Estimates for ideal, clean interfaces

estimated r²SCAN+rVV10 predicts that Fm-3m InTe(111) on I-42m V3S(110) has an interface separation energy of 1.55 J/m^2.
estimated r²SCAN+rVV10 predicts that Fm-3m Cu(110) on P63/mmc Zr(0001) has an interface separation energy of 3.59 J/m^2.
estimated r²SCAN+rVV10 predicts that a film of L21 Co$_{2}$FeAl(100) on tetragonal SnF$_{4}$(001) (remark: this method failed a lab check: work of separation) has an interface separation energy of 1.2 J/m^2.
estimated r²SCAN+rVV10 predicts that P63/mmc Ru(0001) on I-42d CaGeN2(101) (remark: this method failed a lab check: work of separation) has an interface separation energy of 2.33 J/m^2.
estimated r²SCAN+rVV10 predicts that a film of rhombohedral SrZrN$_{2}$(10-14) on cubic TiCoSb(110) has an interface separation energy of 1.48 J/m^2.
estimated r²SCAN+rVV10 gives a film of cuprite Cu$_{2}$O(110) on tetragonal CdSnAs$_{2}$(110) an interface separation energy of 1.25 J/m^2.
estimated r²SCAN+rVV10 gives Sr(111) bonded to BaSO$_{4}$(100) (remark: this method failed a lab check: a work of adhesion's change between two substrates) a work of interfacial separation per unit area of 0.98 J/m^2.
estimated r²SCAN+rVV10 gives Sr(111) bonded to PtCoO$_{2}$(01−12) (remark: this method has passed no lab check, and failed one on pairs that react) a work of interfacial separation per unit area of 2.35 J/m^2.
estimated r²SCAN+rVV10 gives Na(110) bonded to Ta$_{2}$Si(112) (remark: this method has passed no lab check, and failed one on pairs that react) a work of interfacial separation per unit area of 1.39 J/m^2.
estimated r²SCAN+rVV10 gives a film of tetragonal FePt(001) on monoclinic ZnAs$_{2}$(100) (remark: this method failed a lab check: work of separation) an interface separation energy of 2.27 J/m^2.
estimated r²SCAN+rVV10 predicts that Pm-3m RuAl(100) on P-4m2 AlGaAs2(100) [zincblende (110)] (remark: this method failed a lab check: work of separation) has an interface separation energy of 4.08 J/m^2.
estimated r²SCAN+rVV10 gives a film of orthorhombic HfSi$_{2}$(010) on monoclinic Nb$_{6}$C$_{5}$(021) an interface separation energy of 3.16 J/m^2.
estimated r²SCAN+rVV10 predicts that a film of trigonal CaO$_{2}$H$_{2}$(0001) on tetragonal La$_{2}$O$_{2}$Te(101) has an interface separation energy of 0.72 J/m^2.
estimated r²SCAN+rVV10 gives a film of hexagonal AlB$_{2}$(10-11) on tetragonal Y$_{2}$BiO$_{2}$(001) an interface separation energy of 2.26 J/m^2.
estimated r²SCAN+rVV10 predicts that Pnma GaO2H(100) on I-42d AgInSe2(110) has an interface separation energy of 0.49 J/m^2.
estimated r²SCAN+rVV10 gives a film of L12 Ni$_{3}$Si(100) on rhombohedral Bi(01-15) an interface separation energy of 2.27 J/m^2.
estimated r²SCAN+rVV10 gives a film of tetragonal Zr$_{3}$Te(101) on orthorhombic Sr$_{2}$In$_{2}$O$_{5}$(100) (remark: this method failed a lab check: work of separation) an interface separation energy of 4.69 J/m^2.
estimated r²SCAN+rVV10 predicts that a film of orthorhombic Zn$_{2}$SnO$_{4}$(001) [spinel (100)] on trigonal CuScS$_{2}$(11-20) has an interface separation energy of 1.49 J/m^2.
estimated r²SCAN+rVV10 gives Fe(110) on HfSi(210) (FeB structure) (remark: this method has passed no lab check, and failed one on pairs that react) a work of interfacial separation per unit area of 3.88 J/m^2.
estimated r²SCAN+rVV10 predicts that Ca(001) bonded to C49-structured TiSi$_{2}$(010) (remark: this method has passed no lab check, and failed one on pairs that react) has a work of interfacial separation per unit area of 2.08 J/m^2.
estimated r²SCAN+rVV10 predicts that Rh(001) bonded to B-ended MgB$_{2}$(0001) (remark: this method has passed no lab check, and failed one on pairs that react) has a work of interfacial separation per unit area of 5.62 J/m^2.
estimated r²SCAN+rVV10 predicts that a film of rhombohedral Y$_{2}$C(0001) on monoclinic TaSe$_{3}$(10-1) has an interface separation energy of 2.43 J/m^2.
estimated r²SCAN+rVV10 predicts that a film of cubic Nb$_{3}$Pt(100) on cubic C(110) (remark: this method failed a lab check: work of separation) has an interface separation energy of 4.91 J/m^2.
estimated r²SCAN+rVV10 gives a film of cubic BeS(110) on orthorhombic P$_{2}$O$_{5}$(100) an interface separation energy of 0.47 J/m^2.
estimated r²SCAN+rVV10 predicts that P-3m1 Ta2C(01-11) on Fm-3m Co2FeAl(110) has an interface separation energy of 3.97 J/m^2.
estimated r²SCAN+rVV10 predicts that P213 CoSi(110) on Fm-3m HfO2(110) (remark: this method failed a lab check: work of separation) has an interface separation energy of 1.49 J/m^2.
estimated r²SCAN+rVV10 gives a film of D022 NbGa$_{3}$(001) on rhombohedral InF$_{3}$(10-14) (remark: this method failed a lab check: work of separation) an interface separation energy of 1.66 J/m^2.
estimated r²SCAN+rVV10 gives a film of trigonal MgBr$_{2}$(0001) on orthorhombic Ag$_{3}$PS$_{4}$(010) an interface separation energy of 0.22 J/m^2.
estimated r²SCAN+rVV10 predicts that a film of TaN(10-11) (P-6m2) on tetragonal Pr$_{2}$O$_{2}$Te(101) (remark: this method failed a lab check: work of separation) has an interface separation energy of 2.06 J/m^2.
estimated r²SCAN+rVV10 gives Fm-3m Ir(111) on Pm-3m KTaO3(110) (remark: this method failed a lab check: work of separation) an interface separation energy of 1.25 J/m^2.
estimated r²SCAN+rVV10 predicts that a film of orthorhombic CrB(010) on cubic ScS(100) has an interface separation energy of 2.4 J/m^2.
estimated r²SCAN+rVV10 gives a film of orthorhombic Ru$_{5}$Si$_{3}$(010) on tetragonal BiOF(001) (remark: this method failed a lab check: work of separation) an interface separation energy of 0.91 J/m^2.